Estimates, from a fitted model

The reference value for the ML-estimated bulk modulus K of Cs₂Na₃PtF₉ is 32 GPa.